1. InMn2CsCl6 (C2/c): ML-r²SCAN+U+rVV10 effective mass of holes 5.5 m0
2. C10H12AgCl5O3 (C2/c): ML-r²SCAN+rVV10 effective mass of holes 8.7 m0
3. Cu4Ta2Sr6TeSe11 (C2/m): ML-DFT (r2SCAN) effective mass of holes 1.18 m0
4. Rb2NaAlCl6 (Fm-3m): ML-r²SCAN+rVV10 effective mass of holes 2.17 m0
5. Mo3GaS6 (Imm2): ML-r²SCAN+rVV10 effective mass of holes 5.1 m0
6. C11H11BF2O3S (P-1): ML-r²SCAN+rVV10 effective mass of holes 7.9 m0
7. FeLi2PS3O3 (Cc): ML-r²SCAN+U effective mass of holes 5.7 m0
8. CH7N3O4Se (P21/c): ML-r²SCAN+rVV10 effective mass of holes 11.3 m0